Surrogate-model predictions

Crystal  Space group  Case  Functional  Binding energy (positive if they attract) (Be_Ga(-1) + Te_As(+1) → Be_Ga–Te_As(0)) [eV]
zinc-blende GaAs  F-43m  Be on Ga's site next to Te on As's site  estimated HSE  0.48